Aluminum substituting for francium in FrLiZnS₂ (space group I4̄m2) was studied in ML-r²SCAN with HSE06 band edges (remark: further charges may be stable), where its (+1/0) thermodynamic transition level above the valence band edge equals 2.0 eV.

The cobalt self-interstitial in Co₃Ga₅O₁₂ (space group Ia3̄d) was studied in ML-HSE06 (remark: further charges may be stable), where its (+1/0) thermodynamic transition level above the valence band edge equals 3.3 eV.

Iridium substituting for calcium in CaB₂C₂ (space group I4/mcm) was studied in ML-HSE06 (remark: further charges may be stable), where its (+1/0) thermodynamic transition level above the valence band edge equals 0.4 eV.

Within ML-HSE06, molybdenum substituting for vanadium in gurimite (barium orthovanadate) (remark: further charges may be stable) is found to have a (+1/0) thermodynamic transition level above the valence band edge of 4.4 eV.

Within ML-DD-RSH-CAM, zirconium substituting for thulium in RbTmO₂ (space group R3̄m) (remark: further charges may be stable; 4f levels left out) is found to have a (+1/0) thermodynamic transition level above the valence band edge of 6.2 eV.

Within ML-r²SCAN with HSE06 band edges, N on O's site in CaAl2O4 (space group P21/m) (remark: further charges may be stable) is found to have a (+1/0) thermodynamic transition level above the valence band edge of 1.0 eV.

The antimony self-interstitial in GeSb₂O₄ (space group R3m) was studied in ML-HSE06 (remark: further charges may be stable), where its (+1/0) thermodynamic transition level above the valence band edge equals 1.2 eV.

Hafnium substituting for indium in indium titanate (space group Pnma) was studied in ML-r²SCAN with HSE06 band edges (remark: further charges may be stable), where its (+1/0) thermodynamic transition level above the valence band edge equals 3.6 eV.

Within ML-HSE06, antimony substituting for germanium in Cu₂ZnGeTe₃S (space group Cm) (remark: further charges may be stable) is found to have a (+1/0) thermodynamic transition level above the valence band edge of 0.3 eV.

Within ML-r²SCAN with HSE06 band edges, arsenic substituting for sulfur in sodium tetrathiovanadate (space group P4̄3m) (remark: further charges may be stable) is found to have a (+1/0) thermodynamic transition level above the valence band edge of 0.8 eV.

Within ML-HSE06, P vacancy in ZnSiAsP (space group Cc) (remark: further charges may be stable) is found to have a (+1/0) thermodynamic transition level above the valence band edge of 0.8 eV.

Within ML-HSE06, selenium substituting for arsenic in Ba₂SrAs₄ (space group Fdd2) (remark: further charges may be stable) is found to have a (+1/0) thermodynamic transition level above the valence band edge of 0.5 eV.